Output of a DFT surrogate (not first-principles results).

V_O× in CoO₄₇Ti₁₈Zr₆ [R3] (O-rich regime) was studied in ML-GGA-PBEsol, where its energy of formation equals 5.29 eV.

Within ML-r²SCAN, V_Th× in Al₃Th₂ [Fdd2] (Th-rich regime) is found to have an energy of formation of 3.00 eV.

V_In× in Ba₆InPd₂ [Immm] (In-rich regime) was studied in ML-GGA-PBEsol, where its energy of formation equals 1.20 eV.

A neutral Na vacancy in Na3MoF6 [P21/c] (Na-rich) was studied in ML-r2SCAN+U, where its energy of formation equals 3.81 eV.

V_Ca× in Ca₄IrS₃Se₃ [R3̄c] (Ca-rich regime) was studied in ML-r²SCAN, where its energy of formation equals 5.62 eV.

Within ML-r²SCAN, V_Sn× in Pt₃Sn [Pmmn] (Sn-rich regime) is found to have an energy of formation of 2.19 eV.

Within ML-r²SCAN, V_O× in Ba₂O₇RaSi₂ [P4̄2₁m] (O-rich regime) is found to have an energy of formation of 5.90 eV.

A neutral Nb vacancy in SrNb2O6 [Pnma] (Nb-rich) was studied in ML-r²SCAN, where its energy of formation equals 14.36 eV.

Within ML-r²SCAN, a neutral Ir vacancy in YRh2Ir [R-3m] (Ir-rich) is found to have an energy of formation of 1.38 eV.

Within ML-r²SCAN, V_Ga× in CaGa₆Mg₆ [R3̄] (Ga-rich regime) is found to have an energy of formation of 0.52 eV.

V_Bi× in Bi₂PPd₃ [P1] (Bi-rich regime) was studied in ML-r²SCAN, where its energy of formation equals 1.06 eV.

Within ML-r²SCAN, a neutral Si vacancy in LaSi [Cmcm] (Si-rich) is found to have an energy of formation of 2.14 eV.

Within ML-r2SCAN+rVV10, V_Te× in Ba₇Mg₆S₃Sb₂Te₇ [P1̄] (Te-rich regime) is found to have an energy of formation of 4.18 eV.

Within ML-r²SCAN, V_Pd× in Al₄Er₃Pd₄ [Immm] (Pd-rich regime) is found to have an energy of formation of 2.28 eV.

V_Se× in CdCu₂Se₃SnTe [Cm] (Se-rich regime) was studied in ML-r2SCAN+rVV10, where its energy of formation equals 1.89 eV.

Within ML-r²SCAN, V_Tc× in Mn₂O₇Tc₂ [Fd3̄m] (Tc-rich regime) is found to have an energy of formation of 4.27 eV.

A neutral Pb vacancy in Na2TcPb [Pbcm] (Pb-rich) was studied in ML-r²SCAN, where its energy of formation equals 2.01 eV.

Within ML-r²SCAN, Vac_C× in C₃Fe₂Ga₃V₃Y [Cmc2₁] (C-rich regime) is found to have an energy of formation of 1.72 eV.

V_Co× in BC₃Co₃NTi₄ [P4/m] (Co-rich regime) was studied in ML-r²SCAN, where its energy of formation equals 1.12 eV.

V_Er× in o-erbium manganite (Er-rich regime) was studied in ML-r²SCAN, where its energy of formation equals 9.03 eV.

Within ML-r²SCAN, V_Mn× in Cu₆MnS₆Se₄Y₄ [P1̄] (Mn-rich regime) is found to have an energy of formation of 1.65 eV.

Within ML-r2SCAN+rVV10, V_In× in Ca₄Hg₉InMg₈Si₂ [Pm] (In-rich regime) is found to have an energy of formation of 1.08 eV.

Within ML-r²SCAN, a neutral Te vacancy in In9Ga3Te12As4 [Pmm2] (Te-rich) is found to have an energy of formation of 1.33 eV.

V_N× in IrN₂Ta₆ [P3̄1m] (N-rich regime) was studied in ML-r²SCAN, where its energy of formation equals 3.35 eV.